Learned estimates of DFT results for possibly hypothetical materials

At the ML-r2SCAN+rVV10 level, the cesium cadmium tin telluride Cs2CdSnTe4 [I-42m, no. 121] shows a κL (avg., isotopically pure, 300 K, r2SCAN-BTE) of 0.93 W/m-K.
At the ML-DFT (r2SCAN) level, the Zr-Co-Al compound Zr3Co3Al [Cmcm, no. 63] shows a plasma frequency of 2.70 eV.
According to ML-r2SCAN+rVV10 with HSE06 band edges, the 4H SiC(10-10)/rhombohedral RbLaO2(10-14) heterointerface has a valence band discontinuity ΔEv (positive if higher in the film) of 1.20 eV.
At the ML-DFT (r2SCAN) level, the (021) face of Pd-Ga-Al compound Pd5Ga2Al [Pbam, no. 55] shows a work function φ of 4.73 eV.